Machine-learning estimates, not calculations

ML-r2SCAN run on rutile SnO2, Ti in interstitial configuration carrying total charge +2 finished: diffusion barrier = 1.21 eV
ML-HSE06 run on α-SnO (P4/nmm), nearest-neighbor pair of a Mg atom occupying a Sn site and Ba in place of one Sn atom finished: binding energy at E_F = the valence band's top = 0.22 eV
surrogate HSE06 run on Si2N2O (Cmc21), nearest-neighbour configuration of a single F atom replacing O and a single Ag atom replacing Si (remark: shallow levels aren't counted) finished: +1/0 thermodynamic level (from VBM) = 0.46 eV
ML-estimated HSE06 run on low quartz (SiO2), single Y atom replacing Si directly beside Al on the Si sublattice (remark: shallow levels aren't counted) finished: +2/+1 level relative to the VBM = 0.21 eV
ML-HSE06 run on ZB GaAs, nearest-neighbour configuration of a single Mo atom replacing Ga and one H atom in an interstitial position (remark: shallow levels aren't counted) finished: transition level above valence band (0/-1) = 1.17 eV
estimated HSE06 run on monoclinic Ga2O3, complex of the Ca_Ga substitutional defect and one P atom in place of a host Ga atom at nearest-neighbour separation finished: neutral binding energy = 3.56 eV
ML-HSE06 run on hafnon, HfSiO4, complex of bromine on the oxygen site and yttrium in place of one hafnium atom finished: binding energy of the neutral pair = 6.36 eV
ML-predicted HSE06 run on Hf0.5Zr0.5O2 in hafnia's polar orthorhombic form, with Hf and Zr in alternate (001) planes, As_O-La_Hf complex (remark: shallow levels aren't counted) finished: (+6/+4) level measured from the valence band maximum = 1.25 eV
estimated r2SCAN run on BAs (F-43m), Mn migration by the interstitial mechanism, zinc-blende, charge +1 finished: migration barrier = 1.32 eV
ML-r2SCAN run on SrTiO3 (I4/mcm), interstitial F diffusion, tetragonal, charge -1 finished: migration barrier = 1.01 eV
ML-HSE06 run on 3C-SiC, complex of the Cd_Si substitutional defect and the F_i defect at nearest-neighbour separation (remark: shallow levels aren't counted) finished: position of the -2/-3 level above the VBM = 1.96 eV
estimated HSE06 run on rutile TiO2, lanthanum at a titanium site paired with a Mn_Ti substitution finished: complex binding energy for total charge 0 = 0.17 eV
ML-estimated r2SCAN run on LaAlO3 (R-3c), interstitial Hf atom, q = +2, rhombohedral finished: kinetic barrier to long-range diffusion = 1.75 eV
surrogate HSE06 run on monoclinic HfO2 (P21/c), Al at a Hf site paired with a N atom at an interstitial site finished: binding energy (positive if they attract) (Al_Hf(-1) + N_i(+2) → Al_Hf–N_i(+1)) = 1.98 eV
estimated HSE06 run on GaP, Mo on interstitial sites carrying total charge +2, zinc-blende finished: energy barrier for diffusion (excluding formation) = 1.39 eV
estimated HSE06 run on wurtzite GaN, scandium replacing a gallium atom next to interstitial nitrogen finished: charge-conserving binding energy for Sc_Ga(0) + N_i(-1) → Sc_Ga–N_i(-1) = 0.68 eV
ML-HSE06 run on ZrO2 (P21/c), W in interstitial configuration, q = +3, monoclinic finished: migration barrier = 2.7 eV
surrogate HSE06 run on zinc-blende ZnS, As_S substitutional defect in the first coordination shell of the Cu_i defect finished: binding energy evaluated at the conduction band's bottom = -0.02 eV
ML-HSE06 run on w-AlN, Na-on-Al substitution with Si at a site normally held by N as its nearest neighbour finished: energy gain upon Na_Al(0) + Si_N(+1) → Na_Al–Si_N(+1) = 4.04 eV
ML-predicted r2SCAN run on bixbyite In2O3, diffusing Si interstitials carrying total charge +2 finished: long-range migration barrier = 1.6 eV
estimated HSE06 run on β-Si3N4, silicon substituting for nitrogen beside a Cd_Si substitution finished: binding energy (positive if they attract) (between neutral defects) = 6.06 eV
estimated HSE06 run on α-Al2O3, F occupying one O site next to an interstitial Mn atom (remark: shallow levels aren't counted) finished: transition level above valence band (+5/+4) = 0.41 eV
estimated HSE06 run on SiGe, ordered as zinc blende (the real alloy is random), Cr_Ge-P_Si complex finished: binding energy (positive if they attract) (between neutral defects) = 0.43 eV
ML-predicted HSE06 run on bixbyite Y2O3, Ga_O substitutional defect immediately neighbouring Ga on the O sublattice finished: binding energy (positive if they attract) (Fermi level at the conduction band's bottom) = 0.62 eV
ML-HSE06 run on bulk 2H-MoS2, Cu_i defect adjacent to Hf occupying one Mo site (remark: shallow levels aren't counted) finished: CBM-referenced depth of ε(0/-1) = 1.26 eV
estimated HSE06 run on zinc-blende GaSb, Sn_Ga-Co_i complex finished: complex binding energy with E_F at the valence band's top = -0.3 eV
ML-HSE06 run on MgO (Fm-3m), Nb_Mg substitution next to Sn in place of one Mg atom finished: binding energy, neutral complex from neutral partners = 0.61 eV
ML-estimated HSE06 run on diamond cubic Si, Ge on the Si site paired with P replacing a Si atom finished: binding energy (attraction positive) for Ge_Si(0) + P_Si(+1) → Ge_Si–P_Si(+1) = -0.01 eV
ML-estimated HSE06 run on diamond (C), N substituting for C next to an extra, interstitial Cu atom finished: charge-conserving binding energy for N_C(-1) + Cu_i(0) → N_C–Cu_i(-1) = 2.59 eV
estimated HSE06 run on wurtzite ZnO, C_O-V_Zn complex finished: binding energy associated with C_O(+2) + v_Zn(+1) → C_O–v_Zn(+3) = 5.97 eV
ML-estimated HSE06 run on bulk 2H-WSe2, first-neighbour pair formed by the Sn-on-W substitution and the Mg_W substitutional defect (remark: shallow levels aren't counted) finished: transition level below conduction band (0/-1) = 1.04 eV
ML-r2SCAN run on Cu (Fm-3m), Y_Cu bound to a nearest-neighbour Cu vacancy, fcc finished: migration enthalpy = 0.98 eV